Properties predicted by machine learning for materials that may not exist (not first-principles results)

ML-HSE06 run on orthorhombic ordered Cd₀.₂Zn₀.₈Se₀.₈S₀.₂ (Imm2), In_Cd (remark: further charges may be stable) finished: transition level below conduction band (+1/0) = 0.02 eV
ML-HSE06 run on triclinic InCo₇O₁₂ (P1̄), vanadium at the Co position (remark: further charges may be stable) finished: transition level below conduction band (+1/0) = 1.04 eV
ML-r2SCAN with HSE06 band edges run on trigonal Cs₃YSb₂ (P3̄m1), Csᵢ (remark: further charges may be stable) finished: transition level below conduction band (+1/0) = 0.06 eV
ML-HSE06 run on KErO2 (R-3m), C on O's site (remark: further charges may be stable; 4f levels left out) finished: transition level below conduction band (+1/0) = 3.22 eV
ML-r2SCAN with HSE06 band edges run on BeCdSi2P4 (I-4), P vacancy (remark: further charges may be stable) finished: transition level below conduction band (+1/0) = 1.19 eV
ML-HSE06 run on cubic ordered AlAs₀.₇₅P₀.₂₅ (P4̄3m), V_Al (remark: further charges may be stable) finished: transition level below conduction band (+1/0) = 1.11 eV
ML-HSE06 run on ZnSc₂S₄ thiospinel, Hᵢ (remark: further charges may be stable) finished: transition level below conduction band (+1/0) = 0.02 eV
ML-HSE06 run on cubic Ba₂TmTaO₆ (Fm3̄m), W_Ta (remark: further charges may be stable; 4f levels left out) finished: transition level below conduction band (+1/0) = 1.32 eV
ML-HSE06 run on tetragonal KBH₄ (P4₂/nmc), Y_K (remark: further charges may be stable) finished: transition level below conduction band (+1/0) = 1.37 eV
ML-DD-RSH-CAM run on Ag2S (P43212), interstitial Ag (remark: further charges may be stable) finished: transition level below conduction band (+1/0) = 0.02 eV
ML-r2SCAN with HSE06 band edges run on trigonal PbPtTeO₆ (P3̄1c), C_Te (remark: further charges may be stable) finished: transition level below conduction band (+1/0) = 2.72 eV
ML-HSE06 run on Cu2CdSnS4 (I-42m), F on S's site (remark: further charges may be stable) finished: transition level below conduction band (+1/0) = 0.14 eV